RuGeO₄ (I4₁/amd), O vacancy by ML-HSE06 (remark: further charges may be stable) => transition level above valence band (+1/0) 0.9 eV
magnesium monosulfide (Fm3̄m), Li atom occupying a Mg lattice site, at the chemical potential limit most favorable to the defect by ML-r²SCAN with HSE06 band edges (remark: further charges may be stable) => formation energy with Fermi level in mid gap -0.4 eV
GeAsTe glass (atomic ratio Ge:As:Te = 19:18:63) by ML-r²SCAN+rVV10 (remark: a learned potential made the glass) => formation energy 0.1 eV/atom
film of orthorhombic CuSe₂ (010) on orthorhombic GdScO₃ (001) by ML-r²SCAN+rVV10 with HSE06 band edges (remark: this method failed a lab check; 4f levels left out) => electron barrier 4.3 eV
In₀.₅₆₂₅Al₀.₀₆₂₅Ga₀.₃₇₅As/InAs₀.₈₁₂₅P₀.₁₈₇₅ interface, (001) orientation, at the in-plane lattice constant of Al₀.₃₇₅Ga₀.₆₂₅As by ML-HSE06+SOC (remark: this method failed a lab check) => electron barrier from the first layer into the second -0.2 eV
Mg₂HfPd₂Se₈ (C2/m), (001) facet by ML-r²SCAN+rVV10 => ionization energy 5.7 eV
CaAg₂SnSeS₅ (Pna2₁) by ML-HSE06 => electronic permittivity 6.4
amorphous Ta₀.₆Ca₀.₄O₁.₉/AlGaAs₂ by ML-r²SCAN with hybrid band edges (remark: a learned potential made the glass; this method failed a lab check) => electron barrier 1.0 eV
SrSnO3/KTa0.5Nb0.5O3 on NdScO3(001) by an ML model of a dielectric-dependent hybrid+SOC (remark: this method failed a lab check) => electron barrier from the first layer into the second -0.6 eV
LiYMgP8 (P-1) by ML-r²SCAN and r²SCAN+rVV10 => electronic permittivity 10
Y₇Sc₆Co₂PtW₈O₄₈ (C2), neutral W vacancy, W-rich chemical potentials by ML-r2SCAN => formation energy 11.8 eV
Au(001) on CaMoO4(001) (scheelite structure) by ML-r²SCAN+rVV10 (remark: this method failed a lab check) => work of separation 0.5 J/m²